Estimates, from a fitted model

The ML-estimated nanoindentation hardness characteristic of Fe0.07Ta0.01Nb1.93Pb0.99Ti0.01O6 is 420 HV. The ML-estimated nanoindentation hardness characteristic of Li2CdSi is 190 HV. The ML-estimated nanoindentation hardness characteristic of MgPd7 is 210 HV. The ML-estimated nanoindentation hardness characteristic of Sr3MnH12Se2O17 is 190 HV. The ML-estimated nanoindentation hardness characteristic of SmV2 is 380 HV.